These calculated values have been blurred a little, so none is exact

compound; case; functional; remark; result
polar orthorhombic HfO2; first-neighbour pair formed by Al on the Hf sublattice and Si occupying one Hf site; approximate HSE06; -; neutral-state association energy 0.68 eV
α-GaN; lithium atom occupying a gallium site next to a nitrogen vacancy; approximate HSE06; -; binding energy of the pair in charge state -1 1.92 eV
SiC; diffusing Ar interstitials [0], 3C; approximate r2SCAN; -; diffusion barrier (in all three dimensions) 1.71 eV
diamond; interstitial Cr atoms in the 0 charge state; approximate r2SCAN; At the highest saddle the closed shell isn't the lowest electronic state; kinetic barrier to long-range diffusion (in all three dimensions) 3.42 eV
β-Ga2O3; F substituting for O paired with Fe at a Ga site; approximate HSE06; -; defect-pair binding energy for F_O(+1) + Fe_Ga(-1) → F_O–Fe_Ga(0) 0.94 eV